Estimates, from a fitted model

# ML-estimated average volume per atom [Å³]; ML-estimated bulk modulus [GPa]; ML-estimated highest optical phonon frequency [cm⁻¹]; ML-estimated hardness [GPa]
GePY | 20.5 90 330 5.8
Dy2Bi4O11 | 14.33 120 640 5.0
BrH4NaO2 | 13.11 18 3200 0.62
CrH12O14S2Tl2 | 11.04 26 3100 1.2
Li4Ni7O24P6 | 10.11 110 1200 7.2
N2S9Yb3 | 20.2 50 840 3.6
AlGe2Nd2 | 22.9 79 290 4.5
SrH4C2S2N2O2 | 13.70 18 3000 1.8
H8I6N2Os | 20.5 12 2200 1.2
BrSbTe | 31.8 23 190 0.78
BrHO4SZn | 14.31 28 2600 1.8
Cu13Ni | 11.68 140 270 3.6
Ba2Br2O6Se2Zn | 20.1 38 780 2.0
TiH6C3I3NO [P-1, No. 2] | 17.49 10 3000 1.6
Cs2TeCu2O6 | 17.99 40 730 3.7
Ce5Br9F2 | 29.1 26 260 1.7